Estimates, from a fitted model

Answer: the room-temperature ML-estimated formation enthalpy of HfTe is -0.84 eV/atom.
The tabulated ML-estimated energy gap of Ir0.1Sn2.9O5 is 2.97 eV.
Under ambient conditions, GeNi₂Ti has an ML-estimated heat of formation of -0.53 eV per atom.
As for CGe (P6₃mc), its ML-estimated optical dielectric constant is 7.4.
# room-temperature ML-estimated energy gap for Ni₂O₄Pb
value = '1.66 eV'
At ambient conditions the ML-estimated Vickers hardness of I4/mmm LaSi2Y2 is 5.8 GPa.
K3Tl4Ga3Si9O26 is known to have a room-temperature ML-estimated Hill shear modulus of 18 GPa.
entry: Be22Cr | ML-estimated polycrystalline bulk modulus | 178 GPa
Here we consider Sb₂Zn, which has an ML-estimated elastic constant C33 of 85 GPa.
-- ML-estimated enthalpy of formation ΔH_f of Co₂₄Pt₅ (I4̄3m) is -0.14 eV/at.
Short answer: ML-estimated static dielectric constant of RbAl(CO3)(OH)2 is 6.2.
OK so Ca₀.₉Sn₀.₁Se has an ML-estimated band gap of 2.94 eV.
The ML-estimated coefficient of thermal conductivity exhibited by Zn2Si0.1Ge0.9 is 7.4 W/(m K).
The standard ML-estimated band gap of OsSe0.1S1.9 is 2.22 eV.
At ambient conditions the ML-estimated thermal conductivity of Er₂Ge₆Lu₂O₂₁Yb₂ is 3.19 W/(m K).
Lab notebook, p. 12: Im-3m Sc2Se3, ML-estimated maximum zone-centre phonon frequency = 284 cm⁻¹